Within ML-r2SCAN, Ni12 P7 Pr2 (P-6) (remark: probably metallic, and in good metals electrons carry most of the heat) is found to have a κ_min of 1.3 W m-1 K-1.
Within ML-r2SCAN, Ga1 Ir2 Y2 (Immm) (remark: probably metallic, and in good metals electrons carry most of the heat) is found to have a κ_min of 0.63 W m-1 K-1.
Within ML-r2SCAN, C5 Sc1 Zn4 (R-3m) (remark: probably metallic, and in good metals electrons carry most of the heat) is found to have a κ_min of 1.5 W m-1 K-1.
Within ML-r2SCAN, Ba1 Ca2 O6 Sc1 (P2_1/c) (remark: probably metallic, and in good metals electrons carry most of the heat) is found to have a κ_min of 1.1 W m-1 K-1.
Within ML-r2SCAN, B1 N2 Sc1 (P-1) is found to have a κ_min of 2.2 W m-1 K-1.
Se3 V2 (Imma) was studied in ML-r2SCAN (remark: probably metallic, and in good metals electrons carry most of the heat), where its κ_min equals 0.76 W m-1 K-1.
Pd6ZnAu (P4/mmm) was studied in ML-r2SCAN (remark: probably metallic, and in good metals electrons carry most of the heat), where its κ_min equals 0.72 W m-1 K-1.
NaNd2Ag3Se5 (Cmcm) was studied in ML-r2SCAN+rVV10, where its κ_min equals 0.51 W m-1 K-1.
Within ML-r2SCAN+U, Cr4 Hg3 La6 O24 Sn1 Y2 (Pc) is found to have a κ_min of 1.1 W m-1 K-1.
SrAuCuGe2 (I-4m2) was studied in ML-r2SCAN (remark: probably metallic, and in good metals electrons carry most of the heat), where its κ_min equals 0.62 W m-1 K-1.
Within ML-r2SCAN, Ag2 Ga1 Nb8 S5 (P-3m1) (remark: probably metallic, and in good metals electrons carry most of the heat) is found to have a κ_min of 0.9 W m-1 K-1.
Within ML-r2SCAN, Ga1 Li3 O5 Si1 (Pna2_1) is found to have a κ_min of 1.8 W m-1 K-1.